Machine-learning estimates, not calculations

diamond (C), complex of one O atom in place of a host C atom and the Ti_C substitutional defect at nearest-neighbour separation by ML-HSE06 → equilibrium binding energy at the conduction band's bottom 4.51 eV
monoclinic HfO2 (space group P21/c), S on O's site next to interstitial vanadium (V, which isn't a vacancy) by surrogate HSE06 → binding energy (positive if they attract) (S_O(-1) + vanadium_i(-2) → S_O–vanadium_i(-3)) 0.59 eV
3C-SiC, As substituting for C directly beside P substituting for Si by ML-HSE06 → stabilization energy of the pair in As_C(+1) + P_Si(+1) → As_C–P_Si(+2) -0.46 eV
cubic BN, extra Fe atom between lattice sites adjacent to the N monovacancy by estimated HSE06 → E_B (neutral) 4.34 eV
zinc-blende GaP (space group F-43m), Ti_Ga-W_Ga pair by ML-estimated HSE06 → complex binding energy with E_F at the valence band's top -0.65 eV
beta-Ga2O3 (space group C2/m), nearest-neighbor pair of substitutional Te on the O sublattice and Hf substituting for Ga by estimated HSE06 → binding energy (positive if they attract) (Hf_Ga(+1) + Te_O(+2) → Hf_Ga–Te_O(+3)) -0.8 eV
zinc-blende GaAs, F_As substitution next to a Li interstitial by ML-HSE06 → complex binding energy for total charge -1 1.35 eV
bixbyite In2O3, complex of lanthanum at an indium site and lanthanum on the indium site by ML-estimated HSE06 → neutral-state association energy 0.03 eV
zinc-blende InP (space group F-43m), Li on In's site next to interstitial Cu by ML-HSE06 → binding energy for all-neutral constituents 2.02 eV
α-Al2O3, complex of Fe at an Al site and an extra, interstitial K atom by ML-HSE06 → E_B (neutral) 4.65 eV
α-quartz GeO2 (space group P3121), zirconium at a germanium site beside a barium atom occupying a germanium site by ML-predicted HSE06 → fixed-charge binding energy (q = +1) 0.79 eV
B4 ZnO, complex of one Zn atom in an interstitial position and the Zn interstitial at nearest-neighbour separation by ML-predicted HSE06 → energy gain upon Zn_i(+2) + Zn_i(+2) → Zn_i–Zn_i(+4) -1.61 eV
wurtzite GaN, K at an interstitial site and a vacancy left by a missing N atom side by side by ML-HSE06 → stabilization energy of the pair in v_N(-1) + K_i(+1) → v_N–K_i(0) 1.34 eV
wurtzite BeO, nearest-neighbour pair of a single Y atom replacing Be and F at a site normally held by O by surrogate HSE06 → binding energy of the pair in charge state 0 3.21 eV
β-Si3N4, substitutional Ga on the Si site adjacent to a single Hf atom replacing Si by estimated HSE06 → association energy for Ga_Si(-1) + Hf_Si(-2) → Ga_Si–Hf_Si(-3) -0.88 eV
bulk 2H-MoS2, As on the Mo site paired with a Cl atom at an interstitial site by ML-HSE06 → binding energy with pair and constituents neutral 1.67 eV